Output of a DFT surrogate for known or invented materials:

Q: What does ML-r2SCAN+rVV10 give for the calcium tantalum fluoride CaTa₂F₁₂ in P2₁, no. 4?
A: The effective mass (holes) is 33 mₑ.

Task: estimate the ML-r2SCAN+rVV10 result for the cesium dysprosium fluoride Cs₂DyF₅ in Pnma, no. 62.
Answer: effective mass (holes) 17.3 mₑ

Task: estimate the ML-r2SCAN+rVV10 result for N4H9B5La2O15 in Cc.
Answer: effective mass (holes) 12.7 mₑ

Q: What does ML-r²SCAN give for the copper indium tin sulfide CuInSnS₄ in Imma, no. 74?
A: The effective mass (holes) is 1.07 mₑ.